A fitted model's guesses for possibly hypothetical materials (not simulated directly)

formula & theory & remark & predicted Tauc gap [eV] \\
\hline
melt-quenched amorphous Si-Hf-Ba-O-N (cation ratio Si:Hf:Ba = 49:29:22, N/(N+O) = 0.13) & ML-r²SCAN with HSE06's shift & a learned potential made the glass; this method failed a lab check & 4.94 \\